Surrogate-model predictions

Q: What does ML-estimated HSE06 give for Sn on Al's site next to interstitial Cu in alpha-Al2O3 in R-3c?
A: The pair binding energy (energy released on pairing) for p-type limit, E_F = E_v is -1.39 eV.

Task: estimate the ML-estimated HSE06 result for a lanthanum–barium defect pair (LaHf–BaHf) in monoclinic hafnia.
Answer: pair binding energy (energy released on pairing) for neutral defects 0.7 eV

Task: estimate the ML-predicted HSE06 result for Li on Ga's site next to Mo on Ga's site in beta-Ga2O3 in C2/m.
Answer: pair binding energy (energy released on pairing) for n-type limit, E_F = E_c 0.11 eV

Q: What does ML-estimated HSE06 give for a nickel–lithium defect pair (Niᵢ–Liᵢ) in diamond cubic silicon?
A: The pair binding energy (energy released on pairing) for Liᵢ⁺¹ + Niᵢ⁰ → (Liᵢ–Niᵢ)⁺¹ is 0.08 eV.

Q: What does surrogate HSE06 give for an yttrium–titanium defect pair (YGa–TiGa) in wurtzite gallium(III) nitride in #186?
A: The pair binding energy (energy released on pairing) for neutral defects is 0.14 eV.

Task: estimate the ML-predicted HSE06 result for a hydrogen–carbon defect pair (Hᵢ–C_In) in bixbyite indium(III) oxide.
Answer: pair binding energy (energy released on pairing) for C_In⁺¹ + Hᵢ⁺¹ + e⁻ → (C_In–Hᵢ)⁺¹ 1.24 eV

Q: What does surrogate HSE06 give for a tin–boron defect pair (SnSi–BSi) in 4H-silicon carbide?
A: The pair binding energy (energy released on pairing) for B_Si⁻¹ + Sn_Si⁰ → (B_Si–Sn_Si)⁻¹ is 0.14 eV.